Mg9V3Fe2Mo6O26 [P1]
functional: ML-r2SCAN+U
density of states effective mass of holes: 8.2 m_0

N14H18Fe [P-1]
functional: ML-r2SCAN+rVV10
density of states effective mass of holes: 12.8 m_0

Cs3Ca2PuS6 [C2/m]
functional: ML-r2SCAN+rVV10
density of states effective mass of holes: 5.1 m_0

Ra4BiAsO [Pmm2]
functional: ML-r2SCAN+rVV10
density of states effective mass of holes: 0.82 m_0

LiScMo2O8 [I-4m2]
functional: ML-r2SCAN
density of states effective mass of holes: 6.8 m_0

RbAgThSe3 [Cmcm]
functional: ML-r2SCAN+rVV10
density of states effective mass of holes: 2.15 m_0

lithium chlorite [P4_2/ncm]
functional: ML-r2SCAN+rVV10
density of states effective mass of holes: 5.5 m_0

S15H12F3N3 [P-1]
functional: ML-r2SCAN+rVV10
density of states effective mass of holes: 5.5 m_0

PaOAt2 [C2/m]
functional: ML-r2SCAN+rVV10
density of states effective mass of holes: 13.5 m_0

Sr4TiIr2PbO14 [Cmcm]
functional: ML-r2SCAN
density of states effective mass of holes: 4.4 m_0

Na6Cd3Ge3Se4S8 [I-42m]
functional: ML-r2SCAN
density of states effective mass of holes: 2.74 m_0

Er2HfS5 [C2/m]
functional: ML-r2SCAN+rVV10
density of states effective mass of holes: 1.04 m_0

BaH10C8SeN4O7 [P-1]
functional: ML-r2SCAN+rVV10
density of states effective mass of holes: 9.5 m_0

AlSi2MoAs2Se3 [Pnma]
functional: ML-r2SCAN+rVV10
density of states effective mass of holes: 2.74 m_0

Ba3GaN3 [I-4]
functional: ML-r2SCAN
density of states effective mass of holes: 4.6 m_0

BaGeI [R-3]
functional: ML-r2SCAN
density of states effective mass of holes: 4.4 m_0

CsRbWO3 [P-3m1]
functional: ML-r2SCAN
density of states effective mass of holes: 7.0 m_0

SrMg2Ti2O7 [Cmc21]
functional: ML-r2SCAN
density of states effective mass of holes: 4.1 m_0

Bi2Se2S [R-3m]
functional: ML-r2SCAN+rVV10
density of states effective mass of holes: 0.46 m_0

K4IrCuSn9 [P-1]
functional: ML-r2SCAN+rVV10
density of states effective mass of holes: 2.16 m_0

La6TiO8(PO4)2 [C2]
functional: ML-r2SCAN
density of states effective mass of holes: 10.2 m_0

C8Li11Cl2N3O4 [P-1]
functional: ML-r2SCAN+rVV10
density of states effective mass of holes: 9.5 m_0

Cs3AsCl6 [P2_12_12]
functional: ML-r2SCAN+rVV10
density of states effective mass of holes: 10.3 m_0

MgAl3GeO6(BO3) [Pnma]
functional: ML-r2SCAN
density of states effective mass of holes: 8.9 m_0

Na2Cr2CS6 [C2/m]
functional: ML-r2SCAN
density of states effective mass of holes: 4.2 m_0

Sr3Ag2Sc2O5S2 [I4/mmm]
functional: ML-r2SCAN
density of states effective mass of holes: 3.22 m_0

C12Cl10Br2 [C2/c]
functional: ML-r2SCAN+rVV10
density of states effective mass of holes: 6.7 m_0

BiH2As3O10 [Cc]
functional: ML-r2SCAN+U
density of states effective mass of holes: 5.8 m_0

Na2IrTe3O12 [C2/m]
functional: ML-r2SCAN
density of states effective mass of holes: 4.0 m_0

ScInCrCl6 [C2]
functional: ML-r2SCAN+U
density of states effective mass of holes: 6.0 m_0

Ra2MgAs2 [Cmc2_1]
functional: ML-r2SCAN+rVV10
density of states effective mass of holes: 0.90 m_0

ordered LaHf0.4Zr0.6O3 [Pbam]
functional: ML-r2SCAN
density of states effective mass of holes: 3.52 m_0